Surrogate-model predictions for materials that may not exist

| Formula | Space group | Method | Electronic permittivity |
|---|---|---|---|
| Ca1 O3 Zn2 | #9 | ML-HSE06 hybrid DFT | 3.4 |
| M-fergusonite SmNbO4 | - | ML-PBE0 | 4.2 |